1. orthorhombic TiGeTe4 (Cmc21), v_{Te} (q = 0) center, Te-rich conditions: ML-r²SCAN+rVV10 formation energy E_f 1.22 eV
2. Be3Pt electrode on amorphous Al2O3: ML-r2SCAN meta-GGA (remark: a learned potential made the glass) unrelaxed work of separation 2.92 J/m²
3. Ta alloyed with Zr (T = 900 K): ML-r2SCAN meta-GGA ΔG_seg (bulk → GB) -0.51 eV
4. Al3Sc(111) on CaSnO3(001) (orthorhombic perovskite structure): ML-r²SCAN+rVV10 with HSE06 band edges electron injection barrier 0.19 eV
5. 4H-SiC covered by amorphous Sc0.6Zr0.4O1.7: ML-r²SCAN with hybrid band edges (remark: a learned potential made the glass; this method failed a lab check) conduction band offset (barrier for electrons) 0.46 eV
6. monoclinic Sr3Pd4Al7 (C2/m): ML-r2SCAN meta-GGA G-modulus 34.2 GPa
7. orthorhombic La12Ge4Te7Se (Pmm2): ML-r2SCAN meta-GGA average linear thermal expansivity at T = 300 K 10.7 ×10⁻⁶ K⁻¹
8. tetragonal La2RuInC (P4/mmm): ML-r2SCAN meta-GGA bulk modulus B0 89 GPa
9. RaAl2O4 (P21/c): ML-r2SCAN meta-GGA G-modulus 42.5 GPa
10. trigonal Li4Ge5O12 (P3): ML-r2SCAN meta-GGA (remark: without LO-TO splitting) top zone-centre optical mode 915 cm^-1
11. tetragonal Fe4CoIrSi2 (P-4m2): ML-r2SCAN meta-GGA G-modulus 96 GPa
12. orthorhombic Mg2SnSiN4 (Pmn21): ML-HSE06 hybrid DFT (remark: without LO-TO splitting) top zone-centre optical mode 853 cm^-1
13. Sn(100) on Ca-terminated CaZrO3(010) (orthorhombic perovskite structure): ML-r²SCAN+rVV10 with HSE06 band edges electron injection barrier 1.70 eV
14. triclinic Pd3GeSe (P1): ML-r2SCAN meta-GGA (remark: without LO-TO splitting) top zone-centre optical mode 246 cm^-1
15. triclinic C20H22N8Pd (P-1): ML-r²SCAN+rVV10 G-modulus 5.1 GPa
16. CaHfMg2Ni10 (P63mc), (10-10) surface: ML-RPBE energy of adsorption of OH (GGA-RPBE) -1.50 eV
17. triclinic Sc4H3ClO4 (P-1): ML-r²SCAN+rVV10 mh 2.07 mₑ
18. hexagonal SrAs (P-62m): ML-r²SCAN and r²SCAN+rVV10 static dielectric constant 11.6
19. orthorhombic LaTmSnS5 (Pmc21): ML-r²SCAN+rVV10 formation energy per atom -1.75 eV per atom
20. Co2Si(001) grown on Cs2S3(110): ML-r²SCAN+rVV10 (remark: this method failed a lab check) work of separation per unit area 1.25 J/m²
21. Ta3Nb2GaNi6 (P1): ML-r2SCAN meta-GGA free-carrier plasma frequency 2.51 eV
22. monoclinic Ba2TiO4, Pt_{O} center: ML-HSE06 hybrid DFT (remark: further charges may be stable) transition level ε(-1/0) measured from the VBM 3.51 eV
23. ScZrZn17 (R-3m): ML-r2SCAN meta-GGA free-carrier plasma frequency 4.04 eV
24. tetragonal Ag2Se (P4/nmm): ML-r2SCAN meta-GGA estimated E_gap 0.00 eV